Estimates, from a fitted model

# ML-estimated thermal conductivity [W/(m K)]; ML-estimated atomic volume Ω [Å³]; ML-estimated characteristic Debye temperature [kelvins]
AsAu3Se4 (Pmn2_1, #31) = 0.80 24 138
AlNa2NdO7W = 1.8 11.9 461
zinc silicide ZnSi = 18 17.0 408
Ho6FeAs2 = 1.5 24 237
Se4Te3Y4 = 2.0 28 215
Ag8Se6Si (Pna2_1, #33) = 0.24 22 151
Er2Ge6Lu2O21Yb2 = 3.6 13.0 422
niobium tantalum hydride Nb0.03Ta0.97H5 = 14 7.5 349
neodymium terbium gallium oxide Nd0.98Tb0.02GaO3 = 5.4 11.6 508
KTa2Ag5S8 = 0.57 25 152
intermetallic Bi2Lu6Os = 2.6 26 181
rubidium molybdenum oxide RbMo4O10 = 2.6 13.7 357
iron gallium sulfide FeGa4S8 = 2.7 21 300
Cs4F12Ga2LiRb = 0.9 18.5 221
CeGa = 5.1 26 233
Re3Se4I = 1.3 25 146
sodium zinc chloride NaZnCl3 = 1.0 24 205
cesium sodium bromide CsNa2Br3 (Pnma, #62) = 0.75 33 167
cesium sodium iodide Cs2NaI3 (R-3, #148) = 0.54 46 118
Ga2Ni3O12Si3 (Ia-3d, #230) = 5.3 9.5 686
ZrLiSb = 12 19.6 316
Si3N3.5616Li0.1484O0.22 = 24 11.1 899
B3I10Na = 0.67 38 102
sodium zinc bromide Na4ZnBr6 = 0.71 28 171